Estimated by a model fitted to DFT

At the ML-estimated r2SCAN+rVV10 level, I4/mcm Cr5B3(001) on Pm-3m TmMg(110) shows a W_sep of 3.76 J/m^2.
At the ML-estimated r2SCAN+rVV10 level, BaTiF6(11-20)/Xe(111) shows a W_sep of 0.11 J/m^2.
According to ML-estimated r2SCAN+rVV10, Ho(0001)/Sr4As2O(001) (remark: this method failed a lab check: work of separation) has a W_sep of 1.11 J/m^2.
According to ML-estimated r2SCAN+rVV10, Pm-3m HfRu(110) on P63/mmc Mg(0001) has a W_sep of 2.44 J/m^2.